Machine-learning estimates, not calculations

Compound  Theory  Remark  W_sep [J/m2]
P63/mmc ZrNi3(10-10) on F-43m BN(111)B  surrogate r2SCAN+rVV10  this method failed a lab check: work of separation  4.2